Surrogate-model predictions

1. fluorite CaF2, oxygen-carbon pair (O_F–C_F): ML-DFT-HSE06 (remark: shallow levels aren't counted) E_c − ε(0/+) 4.4 eV
2. rhombohedral LiTaO3 in R3c, rhombohedral, ruthenium hopping between interstitial positions, +4 charge state: ML-DFT-r2SCAN migration barrier 3.14 eV
3. diamond cubic Si in Fd-3m, cubic, palladium-indium pair (Pd_Si–In_Si): ML-predicted DFT-HSE06 complex binding energy (In_Si′ + Pd_Si× ⇌ (In_Si–Pd_Si)′, positive = bound) 0.59 eV
4. cubic ZnTe, nickel-hydrogen pair (Ni_i–H_i): ML-DFT-HSE06 (remark: shallow levels aren't counted) ε(+/2+) − E_v 0.05 eV
5. zinc-blende GaAs in F-43m, cubic, vacancy-titanium pair (Vac_Ga–Ti_Ga): ML-estimated DFT-HSE06 complex binding energy (n-type limit, E_F = E_c, positive = bound) 0.28 eV
6. monoclinic HfZrO4 in Pc, monoclinic, copper-vacancy pair (Cu_i–Vac_Zr), chemically ordered alloy: estimated DFT-HSE06 complex binding energy (neutral defects, positive = bound) 6.89 eV
7. 2H-WSe2, phosphorus-phosphorus pair (P_W–P_Se): surrogate DFT-HSE06 complex binding energy (P_Se′ + P_W′ ⇌ (P_Se–P_W)′′, positive = bound) -0.4 eV
8. Y2O3 in Ia-3, S migration by the interstitial mechanism, bixbyite, charge +2: ML-predicted DFT-HSE06 migration barrier 1.7 eV
9. alpha-quartz SiO2 in P3_221, trigonal, potassium-barium pair (K_i–Ba_Si): surrogate DFT-HSE06 complex binding energy (Ba_Si′′ + K_i• ⇌ (Ba_Si–K_i)′, positive = bound) 2.76 eV
10. α-Al2O3, vacancy-arsenic pair (Vac_Al–As_O): surrogate DFT-HSE06 (remark: shallow levels aren't counted) ε(+/2+) − E_v 2.43 eV
11. ZnSe in F-43m, Ta migration by the vacancy mechanism, zinc-blende, on Zn's site, paired with a vacancy of Zn, charge -1: surrogate DFT-r2SCAN migration barrier 1.67 eV
12. wurtzite ZnO in P63mc, Se on O's site next to interstitial Ni: estimated DFT-HSE06 complex binding energy (Se_O× + Ni_i× ⇌ (Se_O–Ni_i)×, positive = bound) 0.22 eV